formula; space group; theory; estimated slope of E_g versus the natural logarithm of volume [eV]
C₅H₄OS₃; P2₁/c, monoclinic; ML-r2SCAN+rVV10; 1.3